Machine-learning estimates, not calculations

{"formula": "monoclinic HfO₂", "case": "Nb-on-Hf substitution paired with a P-on-O substitution", "xc": "ML-HSE06", "remark": "shallow levels aren't counted", "(−/2−) level relative to the valence band maximum [eV]": 4.77}
{"formula": "corundum (Al₂O₃)", "case": "In-on-Al substitution paired with a Zn-on-Al substitution", "xc": "ML-predicted HSE06", "E_bind for (In_{Al}–Zn_{Al})³⁻ from In_{Al}²⁻ + Zn_{Al}⁻ (isolated defects minus complex) [eV]": -0.62}